Per our discussion, PTm has an ML-estimated shear modulus of 44.6 GPa. Short answer: ML-estimated polycrystalline shear modulus of Ba<sub>4</sub>Cs<sub>4</sub>F<sub>26</sub>Pd<sub>2</sub>Zn<sub>3</sub> is 23 GPa.